ML estimates (not first-principles results).

formula & symmetry & functional & result \\
\hline
MgGa8Al2 & C2/m & ML-DFT-r2SCAN & lowest plasma frequency ω_p 7.1 eV \\
KMoReO7 & Cmc21 & ML-r2SCAN shifted to the HSE06 gap & V-number 18 \\